Formula, Method, Schottky barrier height for electrons [eV]
AgMg(110) on ZnGa2O4(001) (spinel structure), ML-r²SCAN+rVV10 with HSE06 band edges, 0.37
Re (0001) bonded to C (111) (diamond structure), ML-r²SCAN+rVV10 with HSE06 band edges, 4.06
Al3Sc(111) on YF3(010) (β-YF3 structure), ML-r²SCAN+rVV10 with HSE06 band edges, 3.18
Os (0001) bonded to Ta₂O₅ (110) (B-type pentoxide structure), ML-r²SCAN+rVV10 with HSE06 band edges, 1.94